Sc4CuC2S (space group P-6m2) by ML-r2SCAN+rVV10 (remark: without LO-TO splitting) -> ω_max(Γ) 545 cm^-1
Mg10Cd4Te11S3 (space group Pmmm) by ML-r2SCAN (remark: without LO-TO splitting) -> ω_max(Γ) 357 cm^-1
Cr2(SeO3)3 (space group P63/m) by ML-r2SCAN (remark: without LO-TO splitting) -> ω_max(Γ) 913 cm^-1
Pb(SCAs)2 (space group C2/c) by ML-r2SCAN+rVV10 (remark: without LO-TO splitting) -> ω_max(Γ) 1611 cm^-1